Estimates, from a fitted model

For each compound: ML-estimated optical refractive index; ML-estimated bulk modulus B [GPa]; ML-estimated thermal conductivity [W/(m K)]; ML-estimated ΔH_f [eV/atom]; ML-estimated characteristic Debye temperature [kelvin]
Cs2LiAlF6 1.4 30.5 1.2 -3.49 262
SrCaMgF6 1.4 70 2.5 -4.09 422
Ag1 Fe1 Li1 O5 P1 1.9 102 2.4 -1.98 440
CaMg0.94Fe0.06SiO4 1.6 112 3.1 -3.29 617
C1 Cl1 O1 1.6 7.3 2.6 -0.53 196
Ti0.8Mn0.2O2 2.6 196 3.8 -2.99 688
Al1 Ge1 K1 O4 1.6 53 3.1 -2.62 408
BaMg0.97Fe0.03SiO4 1.7 89 2.1 -3.29 426
H4 Ni1 Rb2 1.7 13.3 1.5 -0.24 191
Fe5 Lu3 S12 3.2 65 3.1 -1.18 284
Ba0.1Ca0.9SnO3 2.0 166 3.6 -2.62 548
NaPH6S3C2Se 1.9 11.5 1.4 -0.24 222
Ba3 Fe2 O12 Si3 1.8 94 3.4 -2.95 425
Gd2Ba0.8Cd0.2S4 2.5 65 1.1 -2.29 259
Co2 H3 Na1 O10 W2 2.0 78 2.0 -1.72 359
Br9 Cu1 P1 2.3 9.2 0.8 -0.36 114